Machine-learning estimates, not calculations

bixbyite Y2O3, Hf_Y-Cu_i complex / ML-predicted HSE06 / pair binding energy (Hf_Y(+1) + Cu_i(+2) → Hf_Y–Cu_i(+3)): -0.33 eV
monoclinic HfO2, complex of silicon replacing a hafnium atom and silicon on the oxygen site / ML-estimated HSE06 (remark: shallow levels aren't counted) / transition level above valence band (+2/0): 3.26 eV
GaSb (F-43m), silicon hopping via vacancies, zinc-blende, on Ga's site, paired with a vacancy of Ga, charge -1 / ML-estimated r2SCAN / migration barrier: 1.72 eV
4H-SiC (P63mc), vanadium (V, which isn't a vacancy) on Si's site next to interstitial Ni / surrogate hybrid DFT (HSE06) (remark: shallow levels aren't counted) / (0/+1) charge transition level below the CBM: 1.92 eV
CdTe (F-43m), migration of interstitial rhenium, zinc-blende, charge +1 / ML-predicted HSE06 / migration barrier: 0.92 eV
sinoite (Si2N2O), Y replacing a Si atom beside F on the O site / ML-predicted HSE06 / binding energy (positive if they attract) (F_O(+1) + Y_Si(-1) → F_O–Y_Si(0)): 2.1 eV
zinc-blende GaAs, complex of substitutional Al on the Ga site and Ni at an interstitial site at nearest-neighbour separation / surrogate HSE06 / binding energy (Fermi level at the valence band's top): -0.01 eV
alpha-Al2O3, Ge on Al's site next to Sc on Al's site / ML-estimated HSE06 / neutral binding energy: 0.17 eV